Estimated by a model fitted to DFT

Q: What does ML-predicted r2SCAN+rVV10 give for YF3 (101) [Pnma] on a CaZnF4 (112) [I41/a] substrate?
A: The work of separation is 0.93 J/m².

Task: estimate the ML-predicted r2SCAN+rVV10 result for MoO2 (−101) (tugarinovite structure) with a CoAl (110) overlayer (remark: this method has passed no lab check, and failed one on pairs that react).
Answer: work of separation 2.14 J/m²

Q: What does ML-predicted r2SCAN+rVV10 give for Fm-3m Au(110) on R-3m B(11-20) (remark: this method failed a lab check: work of separation)?
A: The work of separation is 2.74 J/m².

Q: What does ML-predicted r2SCAN+rVV10 give for SiO2 (001) [I-42d] on a Ca2Si (001) [Pnma] substrate?
A: The work of separation is 2.47 J/m².

Q: What does ML-predicted r2SCAN+rVV10 give for IrO2 (101) (rutile structure) with a K (110) overlayer (remark: this method has passed no lab check, and failed one on pairs that react)?
A: The work of separation is 1.54 J/m².

Q: What does ML-predicted r2SCAN+rVV10 give for YSi2 (10-10) [P6/mmm] on a NdSe2 (100) [P21/c] substrate (remark: this method failed a lab check: work of separation)?
A: The work of separation is 0.63 J/m².

Q: What does ML-predicted r2SCAN+rVV10 give for LaNi2 (110) [Fd-3m] on a Rb2PtCl6 (110) [Fm-3m] substrate (remark: this method failed a lab check: work of separation)?
A: The work of separation is 2.74 J/m².

Task: estimate the ML-predicted r2SCAN+rVV10 result for Amm2 KNbO3(010) on Fm-3m RbF(100).
Answer: work of separation 0.32 J/m²

Task: estimate the ML-predicted r2SCAN+rVV10 result for LaGa2 (0001) [P6/mmm] on a PtSi (101) [Pnma] substrate.
Answer: work of separation 3.03 J/m²

Q: What does ML-predicted r2SCAN+rVV10 give for Nb3Sn (100) [Pm-3n] on a Ba2ZrO4 (001) [I4/mmm] substrate (remark: this method failed a lab check: work of separation)?
A: The work of separation is 1.4 J/m².

Task: estimate the ML-predicted r2SCAN+rVV10 result for Co(0001) on LiCl(110) (rock salt structure) (remark: this method failed a lab check: a work of adhesion's change between two substrates).
Answer: work of separation 0.62 J/m²

Task: estimate the ML-predicted r2SCAN+rVV10 result for TiB (101) [Pnma] on a Cu2HgSiS4 (010) [Pmn21] substrate (remark: this method failed a lab check: work of separation).
Answer: work of separation 3.18 J/m²